Learned estimates of DFT results for real and hypothetical materials (not simulated directly)

We ran ML-r2SCAN+rVV10 shifted to the HSE06 gap on C4H4TlO6 (P212121) and found that its V-number is 35.7.
We ran ML-r2SCAN+rVV10 shifted to the HSE06 gap on Cl2 H11 N3 Sc1 Si10 (P21/c) and found that its V-number is 11.8.
We ran ML-r2SCAN shifted to the HSE06 gap on F6 Fr1 Nb1 (P42/mcm) and found that its V-number is 58.0.
We ran ML-r2SCAN shifted to the HSE06 gap on Na2RbLuF6 (Fm-3m) and found that its V-number is 104.